ML-r2SCAN meta-GGA gives AgNb on amorphous HfSiO4 with 2 O/nm² between them (remark: a learned potential made the glass) an ideal work of separation with unrelaxed surfaces of 1.1 J/m^2.
ML-r2SCAN meta-GGA predicts that crystalline V₃Pt/a-ZrO₂ (remark: a learned potential made the glass) has an ideal work of separation with unrelaxed surfaces of 3.8 J/m^2.